| Formula | Space group | System | Method | Remark | Result |
|---|---|---|---|---|---|
| vanadium (V) | P6_3/mmc | phosphorus dissolved at low concentration | ML-r2SCAN | - | solution energy E_sol (elemental solute reference) -1.97 eV |
| Hg3Se2S (010) surface | Cmc2_1 | - | ML-r2SCAN+rVV10 | - | specific surface energy 0.25 J/m2 |
| Fm-3m MgO(100) on Fm-3m Li2Se(110) | - | - | ML-r2SCAN+rVV10 with HSE06 band edges | - | valence-band offset (film minus the substrate) -1.41 eV |
| Er4MoC4 (110) surface | Pmm2 | - | ML-r2SCAN | - | WF 3.08 eV |
| Sr3O3S | R-3 | - | ML-r2SCAN | - | hole mass 3.4 m_e |
| interface between YSi and Ge(111) | - | - | ML-r2SCAN with HSE06 band edges | this method failed a lab check | barrier height ΦBn 0.47 eV |
| Pd2B on Ge(110) | - | - | ML-r2SCAN | - | interface energy 0.29 J/m2 |
| Sr2SnC3 | P-1 | - | ML-r2SCAN | - | resistivity ρ at 300 K 43.0 μΩ cm |
| Zn5In2S8 | I-4m2 | N on S's site, in the growth that favours it most | ML-r2SCAN with HSE06 band edges | further charges may be stable | energy of defect formation with the Fermi level at the gap centre 2.49 eV |
| Mo(111) grown on CsPbF3(100) | - | - | ML-r2SCAN+rVV10 | this method failed a lab check | ideal work of separation (W_sep) 1.20 J/m2 |
| CuAu(101)/ZrO2(110) (polar orthorhombic hafnia structure) interface | - | - | ML-r2SCAN+rVV10 | this method failed a lab check | separation work 1.18 J/m2 |
| MoNb2S4 | C2/m | - | ML-r2SCAN | - | bulk modulus B 118 GPa |
| MgV2O2F6 | P1 | Mg–O antisite pair, charge: 0 | ML-r2SCAN+U | - | energy cost of swapping two nearby atoms 4.20 eV |
| cubic GaN(111)A/InGaO3(0001) | - | - | ML-r2SCAN+rVV10 with HSE06 band edges | - | valence-band offset (film minus the substrate) 0.97 eV |
| TlScTi7O16 | P1 | - | ML-r2SCAN | - | predicted bandgap energy 2.93 eV |
| Ni(111)/B-terminated W2B(001) (CuAl2 type) interface | - | - | ML-r2SCAN+rVV10 | this method failed a lab check | separation work 4.68 J/m2 |